1. Rb2PuSi3O9(0001) slab (space group P63/m): ML-r²SCAN+U surface energy γ 0.75 J/m2
2. AuSn(0001)/HfSiO4(100): ML-r²SCAN+rVV10 (remark: this method failed a lab check) ideal work of separation (W_sep) 0.59 J/m2
3. Bi2RuGa (space group P4/mmm): ML-r2SCAN bulk modulus B0 71 GPa
4. Cs2CoPuO6 (space group P21): ML-HSE06 predicted band gap Eg 2.70 eV
5. Co(0001) on SiC(110) (zinc blende structure): ML-r²SCAN+rVV10 (remark: this method failed a lab check) separation work 3.54 J/m2
6. glassy C–O (31 at.% C and 69 at.% O, density 1.821 g/cm³): ML-r²SCAN+rVV10 (remark: a learned potential made the glass) energy of formation ΔEf -1.64 eV atom⁻¹
7. Sr5Ba3Te8 (space group R-3m): ML-r²SCAN+rVV10 mh* 0.66 mₑ
8. NdCd(110) deposited on LuTaO4(11-1): ML-r²SCAN+rVV10 with HSE06 band edges (remark: this method failed a lab check; 4f levels left out) n-type barrier height 0.94 eV
9. glassy ZnHfInSnOx (Zn:Hf:In:Sn = 70:16:10:4): ML-r²SCAN+rVV10 (remark: a learned potential made the glass) energy of formation ΔEf -2.03 eV atom⁻¹
10. Si (space group Fd-3m), point defect P_Si: ML-HSE06 (remark: further charges may be stable) donor level (+1/0) above Ev 1.11 eV
11. Ca9O2F14 (space group P-3): ML-r2SCAN ΔEf -3.92 eV atom⁻¹
12. glassy ZrAlSiOx (Zr:Al:Si = 65:20:15): ML-r²SCAN with HSE06's shift (remark: a learned potential made the glass; this method failed a lab check) predicted Tauc gap 5.32 eV
13. KS2 (space group I-42d), at 300 K: ML-r2SCAN lattice thermal conductivity without isotope scattering 0.51 W/(m K)
14. Sc4GeS8 (space group Cmmm): ML-HSE06 optical permittivity ε_opt 6.59
15. Ca3AsF3 (space group Pm-3m): ML-r2SCAN (remark: without LO-TO splitting) highest Γ-point phonon frequency 313 cm-1
16. FeCrF3 (space group P-1): ML-r²SCAN+U+rVV10 mh* 12.6 mₑ
17. Sr0.5Pb0.5Zr0.75Hf0.25O3/NaTa0.5Sb0.5O3 on LaAl0.5Ga0.5O3(001): an ML model of a dielectric-dependent hybrid with spin–orbit coupling (remark: this method failed a lab check) conduction band offset ΔEc (positive if lower in Sr0.5Pb0.5Zr0.75Hf0.25O3) -0.01 eV
18. Zr2Ti12AlCu3Ni16(10-1) slab (space group C2/m): ML-PBEsol WF 3.95 eV
19. Li5ScAg2O6 (space group P1): ML-r2SCAN mh* 3.3 mₑ
20. Mn7Ni8Al5(110) slab (space group P4/mmm): ML-r2SCAN WF 4.59 eV
21. Fe3(BO3)2 (space group Pnnm), for T = 300 K: ML-r2SCAN lattice thermal conductivity without isotope scattering 5.2 W/(m K)
22. InAlP2S8 (space group P222): ML-r²SCAN and r²SCAN+rVV10 static dielectric constant ε0 5.23
23. Al4GaSi2Os3 (space group R-3m), vacancy-mediated Al self-diffusion, path: the easiest: ML-r²SCAN on a learned potential's paths migration barrier 1.02 eV
24. Ca3Sc(SiO3)F7 (space group Cmcm), (110) surface, from the bulk band edges: ML-r2SCAN valence band maximum below the vacuum level 6.66 eV
25. LiCl(100)/LiO(11-20) heterojunction: ML-r²SCAN+rVV10 with HSE06 band edges valence band offset ΔEv (positive if lower in LiO) -0.97 eV
26. Li4Cr3Ti3V2O16 (space group Cm), for T = 300 K: ML-r2SCAN lattice thermal conductivity without isotope scattering 9.3 W/(m K)
27. glassy SiMgBOx (Si:Mg:B = 47:37:16): ML-r²SCAN with HSE06's shift (remark: a learned potential made the glass; this method failed a lab check) predicted Tauc gap 6.30 eV
28. TiSb (space group Pnma), (101) surface: ML-r2SCAN WF 4.47 eV
29. TbBiSe3(102) slab (space group Pnma): ML-r²SCAN+rVV10 (remark: 4f levels left out) valence band maximum below the vacuum level 5.41 eV
30. KLiBaCaH6 (space group F-43m): ML-r2SCAN ΔEf -0.48 eV atom⁻¹
31. Ca2Mn2Si(31-1) slab (space group C2/c): ML-r2SCAN WF 3.08 eV
32. InP/Hg0.5625Zn0.4375S0.8125Te0.1875 on InP(001): ML-HSE06 with spin–orbit coupling (remark: this method failed a lab check) conduction band offset ΔEc (positive if lower in InP) -0.53 eV